Estimated by a model fitted to DFT

Zr(0001) deposited on bismite-structured Bi<sub>2</sub>O<sub>3</sub>(010) by ML-estimated r²SCAN+rVV10 (remark: this method failed a lab check: a work of adhesion's change between two substrates) → work of interfacial separation per unit area 3.6 J/m^2
P63/mmc Pt2B(0001) on Immm LiC(112) by ML-estimated r²SCAN+rVV10 (remark: this method failed a lab check: work of separation) → interface separation energy 2 J/m^2
Nb<sub>2</sub>AlC(0001) (P6<sub>3</sub>/mmc)/PrMg(111) (Pm-3m) interface by ML-estimated r²SCAN+rVV10 → interface separation energy 2.9 J/m^2
Ta<sub>2</sub>N(10-10) (P-31m)/Cu(100) (Fm-3m) interface by ML-estimated r²SCAN+rVV10 → interface separation energy 3.6 J/m^2
Au(110) (Fm-3m)/YSi<sub>2</sub>(10-11) (P6/mmm) interface by ML-estimated r²SCAN+rVV10 → interface separation energy 2.2 J/m^2
ErMg(111) (Pm-3m)/ZrSe<sub>2</sub>(0001) (P-3m1) interface by ML-estimated r²SCAN+rVV10 (remark: this method failed a lab check: work of separation) → interface separation energy 2.2 J/m^2
Y(0001) on Pd2Si(0001) (Fe2P structure) by ML-estimated r²SCAN+rVV10 (remark: this method has passed no lab check, and failed one on pairs that react) → work of interfacial separation per unit area 3.5 J/m^2
F-43m ScPtSb(110) on Pnma GeSe(001) by ML-estimated r²SCAN+rVV10 → interface separation energy 1 J/m^2